Surrogate-model predictions

{"formula": "hafnium oxide (HfO2)", "sg": "Pca21", "case": "O-site F adjacent to Hf-site La", "xc": "estimated hybrid DFT (HSE06)", "binding energy (positive if they attract) (Fermi level at the conduction band's bottom) [eV]": 0.48}